Estimates, from a fitted model

# ML-estimated band gap [eV]
P0.25As0.75I3, 2.14
AgTa3(SO6)2, 3.52
Ba0.13Hg0.87Se, 0.89
CaMg2GaN3, 2.89
Pr(GaSe2)3, 2.07
Bi0.46Sb1.54Se2.91S0.09, 0.98
Gd0.75Sm0.25In3Te6, 0.69
La13S17Cl3 (P63), 3.19
Ag8SnSe5.92S0.08, 0.80
Sb3BTeO9, 3.42
AgGaSiSe1.2Te2.8, 1.71
LaRhS3, 0.90
CrGaS3, 1.85
K0.98Rb0.02TaGeO5, 4.18
Hg3SbSe4Br, 2.02
Cl0.4I0.6F3, 4.07